Provenance: each value below was estimated by a machine-learned model emulating the named method, and none was calculated or measured. Some random noise has been added.

For the nearest-neighbour pair of the S-on-O substitution and the Sc_i defect in α-quartz SiO2, the neutral-pair binding energy expected from estimated HSE06 is 0.4 eV.
With exchange and correlation described by estimated HSE06, the association energy (energy released on pairing, with all species neutral) for the W interstitial immediately neighbouring a single O interstitial in β-Ga2O3 is 4.61 eV.
Estimated HSE06 puts the pair binding energy (energy of the isolated neutral defects minus that of the neutral pair) for the nearest-neighbour pair of Pt at an interstitial site and N occupying one O site in In2O3 at 2.8 eV.
In this work, the pairing energy (isolated neutral defects minus neutral pair, positive if bound) for the nearest-neighbour pair of substitutional Mg on the Si site and substitutional Ni on the Si site in 4H-SiC at the estimated HSE06 level is 0.71 eV.
The binding energy (cost of moving the two defects far apart, all species neutral) obtained with estimated HSE06 for Bi on the O sublattice with the N_O substitutional defect as its nearest neighbour in rutile GeO2 is about 2.2 eV.
For the binding energy (drop in energy from two distant neutral defects to one neutral pair) of one F atom in an interstitial position paired with Se occupying one O site at nearest-neighbour distance in La2O3 (P-3m1), estimated HSE06 yields 0.4 eV.
For a system consisting of the C-on-Sb substitution next to an extra Ru atom between lattice sites in zinc-blende GaSb, the estimated HSE06 pair dissociation energy (energy needed to split the neutral pair into isolated neutral defects) is 1.65 eV.
The association energy (energy released on pairing, with all species neutral) obtained with estimated HSE06 for Cl on the Te sublattice and F on the Te sublattice on neighbouring sites in ZnTe is 0.6 eV.
This section concerns Co at a site normally held by Mo paired with one Cr atom in place of a host Mo atom at nearest-neighbour distance in monolayer MoSe2, whose defect binding energy (pair and separate parts all uncharged, positive means bound) in estimated HSE06 is 1.0 eV.
Method: estimated HSE06; property: defect binding energy (pair and separate parts all uncharged, positive means bound); structure: a pair of adjacent defects in zinc-blende GaSb comprising the C-on-Sb substitution and substitutional N on the Sb site; value: -0.12 eV.
Note that the estimated HSE06 binding energy (neutral pair relative to its separate neutral parts, positive if bound) for the nearest-neighbour configuration of substitutional Mo on the W site and Te at a site normally held by Se in bulk 2H-WSe2 is 0.7 eV.
